Estimates, from a fitted model

For each compound: ML-estimated energy gap [eV]; ML-estimated highest phonon frequency [cm⁻¹]; ML-estimated atomic volume Ω [Å³]; ML-estimated room-temperature thermal conductivity [W/(m K)]
Co$_{0.9}$Mn$_{0.1}$Cl$_{2}$ (I$\bar{4}$2d, #122) = 3.91, 351, 22, 1.95
Ag$_{2}$CdSnTe$_{4}$ = 0.70, 184, 33, 1.03
Ca3Cu2Cl2S0.4O3.6 = 2.79, 734, 15.7, 1.74
Pb0.8Sb0.2Te = 0.15, 48.7, 33, 1.41
Hg$_{3}$Te$_{2}$ICl = 2.30, 240, 32, 0.271
AlAs0.2N0.8 = 3.56, 722, 12.3, 15.5
C$_{8}$H$_{22}$N$_{2}$OBi$_{2}$Cl$_{8}$ (P2$_{1}$/c, #14) = 2.93, 3072, 13.2, 1.19
NaTmCdSe$_{3}$ = 2.45, 209, 26, 1.26
Zn2TeO5 = 3.56, 806, 11.5, 3.75
KYCs$_{2}$Cl$_{6}$ (Fm$\bar{3}$m, #225) = 6.88, 287, 34, 0.83
CaFeSeO$_{0.6}$S$_{0.4}$ = 1.59, 575, 21, 2.11
Rb$_{1.5}$Cs$_{0.5}$NaErCl$_{6}$ = 6.69, 290, 30, 0.73
RbSmGeS$_{4}$ = 3.14, 419, 27, 1.08
K$_{2}$SiBeO$_{4}$ = 6.67, 1021, 12.9, 2.90
Cs3Fe2I9 = 2.00, 193, 42, 0.56
Na2ZrTeO6 = 3.64, 830, 11.9, 3.73
As$_{2}$BeSn (I$\bar{4}$2d, #122) = 1.20, 548, 22, 10.9
CsGdBaS$_{3}$ = 3.67, 268, 31, 1.14
In0.6Ga0.4As0.3P0.7 = 1.57, 355, 24, 7.2
Mo$_{3}$B$_{2}$O$_{12}$ = 3.17, 1246, 13.2, 5.2
Tb0.1Cr0.9Cl3 (R-3) = 2.24, 385, 23, 1.59
Zr$_{0.9}$Ta$_{0.1}$Se$_{2}$ = 0.75, 257, 25, 3.76
Ba2SiTe5 = 1.33, 386, 36, 0.69
ZrSeO = 2.30, 537, 16.8, 4.91